Estimates for ideal, clean interfaces

{"compound": "P63/mmc Tb(0001) on P63/mmc Nb2GaC(0001)", "method": "ML-predicted r²SCAN+rVV10", "separation work [J/m²]": 3.44}
{"compound": "Pm-3m SrHg(110) on Fm-3m Li2S(110)", "method": "ML-predicted r²SCAN+rVV10", "remark": "this method failed a lab check: work of separation", "separation work [J/m²]": 0.88}
{"compound": "Y2BiO2(103) grown on BiCuS2(001)", "method": "ML-predicted r²SCAN+rVV10", "remark": "this method failed a lab check: work of separation", "separation work [J/m²]": 0.89}
{"compound": "MoB(001) grown on VIr3(100)", "method": "ML-predicted r²SCAN+rVV10", "separation work [J/m²]": 6.15}
{"compound": "OsP2(010) grown on cubic C(110)", "method": "ML-predicted r²SCAN+rVV10", "separation work [J/m²]": 3.21}
{"compound": "P4/mmm Ba2Nb5O9(001) on Fm-3m Ag(100)", "method": "ML-predicted r²SCAN+rVV10", "separation work [J/m²]": 1.2}
{"compound": "Cr(110)/FeSi-type RhSi(001) interface", "method": "ML-predicted r²SCAN+rVV10", "remark": "this method has passed no lab check, and failed one on pairs that react", "ideal work of separation (W_sep) [J/m²]": 3.84}
{"compound": "P63/mmc Os(10-11) on Fm-3m PbS(100)", "method": "ML-predicted r²SCAN+rVV10", "remark": "this method failed a lab check: work of separation", "separation work [J/m²]": 2.27}
{"compound": "NbPd3(001) grown on PtSn(10-10)", "method": "ML-predicted r²SCAN+rVV10", "separation work [J/m²]": 2.74}
{"compound": "Nb5Te4(100) grown on LiI(110)", "method": "ML-predicted r²SCAN+rVV10", "remark": "this method failed a lab check: work of separation", "separation work [J/m²]": 0.26}
{"compound": "I4/mmm VNi3(101) on Fm-3m CoSi2(111)", "method": "ML-predicted r²SCAN+rVV10", "separation work [J/m²]": 4.91}
{"compound": "Fm-3m La(110) on P21/m MoTe2(001)", "method": "ML-predicted r²SCAN+rVV10", "separation work [J/m²]": 1.63}
{"compound": "CuAl2(211) grown on CaCl2(110)", "method": "ML-predicted r²SCAN+rVV10", "remark": "this method failed a lab check: work of separation", "separation work [J/m²]": 0.38}
{"compound": "ScNi2(100) grown on Ag(111)", "method": "ML-predicted r²SCAN+rVV10", "separation work [J/m²]": 2.68}
{"compound": "BaNb4O6(100) grown on Nb(110)", "method": "ML-predicted r²SCAN+rVV10", "separation work [J/m²]": 3.32}
{"compound": "SrCN2(01-12) grown on ScAlN2(110) [wurtzite (10-10)]", "method": "ML-predicted r²SCAN+rVV10", "separation work [J/m²]": 1.24}
{"compound": "Cmcm ScGe2(010) on Pm-3m SrTiO3(110)", "method": "ML-predicted r²SCAN+rVV10", "remark": "this method failed a lab check: work of separation", "separation work [J/m²]": 1.49}
{"compound": "Ar(100) grown on rhombohedral Ga2O3(0001)", "method": "ML-predicted r²SCAN+rVV10", "separation work [J/m²]": 0.2}
{"compound": "Mo2N(100) grown on In(101)", "method": "ML-predicted r²SCAN+rVV10", "separation work [J/m²]": 2.04}
{"compound": "PtCoO2(01-12) grown on TbPO4(100)", "method": "ML-predicted r²SCAN+rVV10", "remark": "this method failed a lab check: work of separation", "separation work [J/m²]": 1.21}
{"compound": "hexagonal Co(10-11) grown on CuSbS2(001)", "method": "ML-predicted r²SCAN+rVV10", "remark": "this method failed a lab check: work of separation", "separation work [J/m²]": 2.35}
{"compound": "P-3m1 Ti2O(0001) on P-3m1 AgScSe2(10-10)", "method": "ML-predicted r²SCAN+rVV10", "remark": "this method failed a lab check: work of separation", "separation work [J/m²]": 2.74}
{"compound": "P6/mmm ZrB2(10-11) on I4/mmm Ca4As2O(001)", "method": "ML-predicted r²SCAN+rVV10", "remark": "this method failed a lab check: work of separation", "separation work [J/m²]": 1.81}
{"compound": "Ba3SnO(110) grown on RuO2(100)", "method": "ML-predicted r²SCAN+rVV10", "separation work [J/m²]": 1.9}
{"compound": "SrCaSi(001) grown on LaOCl(001)", "method": "ML-predicted r²SCAN+rVV10", "separation work [J/m²]": 0.51}
{"compound": "FeCo(110) grown on La2O2S(0001)", "method": "ML-predicted r²SCAN+rVV10", "remark": "this method failed a lab check: work of separation", "separation work [J/m²]": 1.21}
{"compound": "CoAl(110) grown on CoGe2(110)", "method": "ML-predicted r²SCAN+rVV10", "separation work [J/m²]": 3.21}
{"compound": "UO3(100) grown on Ba2MgWO6(100)", "method": "ML-predicted r²SCAN+rVV10", "separation work [J/m²]": 2}
{"compound": "I4/mcm Fe2B(001) on Pm-3m LuMg(100)", "method": "ML-predicted r²SCAN+rVV10", "separation work [J/m²]": 4.29}
{"compound": "Re(10-10) grown on KAs(001)", "method": "ML-predicted r²SCAN+rVV10", "remark": "this method failed a lab check: work of separation", "separation work [J/m²]": 0.88}
{"compound": "HfSiS(001) grown on TiW(100) [bcc (100)]", "method": "ML-predicted r²SCAN+rVV10", "separation work [J/m²]": 2.13}
{"compound": "CuAu(101)/B-terminated CuAl2-type W2B(001) interface", "method": "ML-predicted r²SCAN+rVV10", "remark": "this method has passed no lab check, and failed one on pairs that react", "ideal work of separation (W_sep) [J/m²]": 3.07}